Predictions of a model fitted to DFT for real and hypothetical materials (not first-principles results).

According to ML-r²SCAN+rVV10 with HSE06 band edges, V₂O₅ (001) covered by Co (0001) has an n-type SBH of 0.46 eV. At the ML-r²SCAN+rVV10 with HSE06 band edges level, Sb(0001) on Sr-ended SrZrO3(101) (orthorhombic perovskite structure) shows an n-type SBH of 3.15 eV. According to ML-r²SCAN+rVV10 with HSE06 band edges, BaO-terminated BaZrO₃ (001) covered by Ni (001) has an n-type SBH of 1.62 eV. At the ML-r²SCAN+rVV10 with HSE06 band edges level, Sb₂O₃ (100) covered by Re (0001) shows an n-type SBH of 1.18 eV. According to ML-r²SCAN+rVV10 with HSE06 band edges, Bi(0001) on MgF2(110) (rutile structure) has an n-type SBH of 2.64 eV. At the ML-r²SCAN+rVV10 with HSE06 band edges level, Bi₂O₃ (1̄01) covered by Ta (110) shows an n-type SBH of 1.17 eV. At the ML-r²SCAN+rVV10 with HSE06 band edges level, CaWO₄ (001) covered by Ir (111) shows an n-type SBH of 1.72 eV. At the ML-r²SCAN+rVV10 with HSE06 band edges level, Au(001) on NaCl(110) (rock salt structure) shows an n-type SBH of 3.35 eV. At the ML-r²SCAN+rVV10 with HSE06 band edges level, LaScO₃ (001) covered by Sr (111) shows an n-type SBH of 1.34 eV. At the ML-r²SCAN+rVV10 with HSE06 band edges level, Sc₂Si₂O₇ (110) covered by Cr (110) shows an n-type SBH of 1.60 eV. At the ML-r²SCAN+rVV10 with HSE06 band edges level, MgWO₄ (010) covered by CuAu (101) shows an n-type SBH of 1.23 eV. At the ML-r²SCAN+rVV10 with HSE06 band edges level, LaInO₃ (010) covered by Cd (0001) shows an n-type SBH of 1.60 eV. According to ML-r²SCAN+rVV10 with HSE06 band edges, BaO (001) covered by Sn (100) has an n-type SBH of 0.98 eV. According to ML-r²SCAN+rVV10 with HSE06 band edges, Li₂O (111) covered by Cr (110) has an n-type SBH of 4.99 eV. At the ML-r²SCAN+rVV10 with HSE06 band edges level, Mo(110) on Si3N4(10−10) (α-silicon nitride structure) shows an n-type SBH of 3.63 eV. According to ML-r²SCAN+rVV10 with HSE06 band edges, rutile-structured TiO₂ (101) covered by Y (0001) has an n-type SBH of 0.36 eV. According to ML-r²SCAN+rVV10 with HSE06 band edges, CoAl(110) on Ca-ended CaZrO3(010) (orthorhombic perovskite structure) has an n-type SBH of 1.86 eV. At the ML-r²SCAN+rVV10 with HSE06 band edges level, LaAlO₃ (112̄0) covered by Ni (111) shows an n-type SBH of 1.67 eV. According to ML-r²SCAN+rVV10 with HSE06 band edges, Nb₂O₅ (110) covered by Ir (001) has an n-type SBH of 1.36 eV. At the ML-r²SCAN+rVV10 with HSE06 band edges level, SrO-terminated SrTiO₃ (001) covered by Sc (0001) shows an n-type SBH of -0.01 eV. According to ML-r²SCAN+rVV10 with HSE06 band edges, SnO₂ (110) covered by TiN (001) has an n-type SBH of -0.60 eV. At the ML-r²SCAN+rVV10 with HSE06 band edges level, PbF₂ (111) covered by Os (0001) shows an n-type SBH of 2.59 eV. At the ML-r²SCAN+rVV10 with HSE06 band edges level, Mg-terminated KMgF₃ (001) covered by Cu₃Au (111) shows an n-type SBH of 4.85 eV. At the ML-r²SCAN+rVV10 with HSE06 band edges level, LiYF₄ (112) covered by Co (0001) shows an n-type SBH of 4.19 eV.